Machine-learning estimates, not calculations

compound, symmetry, case, method, remark, energy of the +1/0 transition below the conduction band bottom [eV]
beta-Ga2O3, C2/m, F_O-F_i pair, ML-estimated HSE06, shallow levels aren't counted, 3.67